Machine-learning estimates, not calculations

Formula & Functional & Remark & W_sep [J m⁻²] \\
\hline
I4/mmm Rb2HgO2(001) on Fm-3m KCl(100) & ML-estimated r2SCAN+rVV10 & - & 0.16 \\
ZrAl3 (001) on a CuAlTe2 (001) substrate & ML-estimated r2SCAN+rVV10 & this method failed a lab check: work of separation & 1.39 \\
TiPtGe (110) on a ZrSiO4 (100) substrate & ML-estimated r2SCAN+rVV10 & - & 1.88 \\
I4/m Nb5Te4(100) on Im-3m W(110) & ML-estimated r2SCAN+rVV10 & - & 1.58 \\
Be (0001) coating on TiSi2 (001) (C49 structure) & ML-estimated r2SCAN+rVV10 & this method has passed no lab check, and failed one on pairs that react & 2.42 \\
RbSmS2 (10-14) on a Te2O5 (100) substrate & ML-estimated r2SCAN+rVV10 & - & 1.05 \\
NbGe2 (0001) on a cubic ZrO2 (111) substrate & ML-estimated r2SCAN+rVV10 & this method failed a lab check: work of separation & 1.35 \\
P-421c Pd4S(001) on P4/mmm TiAl(110) & ML-estimated r2SCAN+rVV10 & - & 4.33 \\
ScAl3 (110) on a tetragonal YSi2 (001) substrate & ML-estimated r2SCAN+rVV10 & - & 2.49 \\
LuPd (110) on a ZnGa2O4 (110) substrate & ML-estimated r2SCAN+rVV10 & this method failed a lab check: work of separation & 3.03 \\
Pm-3m VIr3(100) on Fd-3m ScNi2(100) & ML-estimated r2SCAN+rVV10 & - & 4.71 \\
Ta (110) on a MgGeN2 (100) substrate & ML-estimated r2SCAN+rVV10 & this method failed a lab check: work of separation & 3.1 \\
Ibam Ti6Ge5(011) on Cmc21 Ag5SbS4(010) & ML-estimated r2SCAN+rVV10 & this method failed a lab check: work of separation & 2.43 \\
Cr (110) coating on Sn-terminated Ti2SnC (0001) (211 MAX type) & ML-estimated r2SCAN+rVV10 & this method has passed no lab check, and failed one on pairs that react & 3.1 \\
tetragonal ZrO2 (100) on a SrF2 (110) substrate & ML-estimated r2SCAN+rVV10 & - & 1.07 \\
ZnGa2O4 (100) on an In4Se3 (010) substrate & ML-estimated r2SCAN+rVV10 & - & 0.89 \\